IrO$_{2}$(100) [P4$_{2}$/mnm] deposited on In$_{6}$WO$_{12}$(0001) [R$\bar{3}$] was studied in ML-r2SCAN+rVV10 with HSE06 band edges (remark: this method failed a lab check), where its electron barrier equals 0.89 eV.